1. HfZr4O(331) slab [C2/c]: ML-r2SCAN+rVV10 vacuum work function 3.4 eV
2. C10H12I4RuN2 [P-1]: ML-r2SCAN+rVV10 estimated bandgap energy 1.5 eV